monoclinic Cu<sub>2</sub>ZnGeSiS<sub>3</sub> (space group Cm, no. 8)
functional: ML-r2SCAN+rVV10
bulk modulus B: 88 GPa

tetragonal MgTiPdSn (space group P4mm, no. 99)
functional: ML-r²SCAN
bulk modulus B: 91 GPa

monoclinic Na<sub>10</sub>Lu<sub>10</sub>O<sub>19</sub> (space group P2, no. 3)
functional: ML-r²SCAN
bulk modulus B: 94 GPa

Li3Ca3La2Ni6Ge9 (space group Pmn21)
functional: ML-r²SCAN
bulk modulus B: 79 GPa

rhombohedral Ni<sub>2</sub>AuSi<sub>4</sub> (space group R-3m, no. 166)
functional: ML-r²SCAN
bulk modulus B: 160 GPa

Sc2OSi2 (space group Fmmm)
functional: ML-r²SCAN
bulk modulus B: 110 GPa

K2Ta4O11 (space group R-3c)
functional: ML-r²SCAN
bulk modulus B: 174 GPa

tetragonal MnFe<sub>2</sub>GeIrPdRh<sub>2</sub> (space group P4mm, no. 99)
functional: ML-r²SCAN
bulk modulus B: 205 GPa

tetragonal LaFeRhSn<sub>2</sub> (space group I-4m2, no. 119)
functional: ML-r²SCAN
bulk modulus B: 93 GPa

SrY2Pd2 (space group I4/m)
functional: ML-r²SCAN
bulk modulus B: 52 GPa

cubic Zn<sub>2</sub>Hg<sub>2</sub>Bi<sub>2</sub>Se<sub>4</sub>S<sub>3</sub> (space group Fd-3m, no. 227)
functional: ML-r2SCAN+rVV10
bulk modulus B: 63 GPa

Li4ThSe4 (space group C2/m)
functional: ML-r2SCAN+rVV10
bulk modulus B: 34 GPa